A fitted model's guesses for real and hypothetical materials (not simulated directly)

According to ML-r²SCAN+rVV10, Y<sub>6</sub>SiTe<sub>3</sub>S<sub>2</sub> [#12] has a ΔE<sub>f</sub> of -1.8 eV per atom.
At the ML-DFT (r2SCAN) level, Pb2OIF [Cmme] shows a ΔE<sub>f</sub> of -1.6 eV per atom.
According to ML-hybrid DFT (HSE06), La<sub>2</sub>Pt<sub>2</sub>O<sub>7</sub> [#227] has a ΔE<sub>f</sub> of -2.0 eV per atom.
According to ML-DFT (r2SCAN), Y<sub>3</sub>Ga<sub>2</sub>Sn<sub>4</sub>N<sub>3</sub> [#150] has a ΔE<sub>f</sub> of -0.8 eV per atom.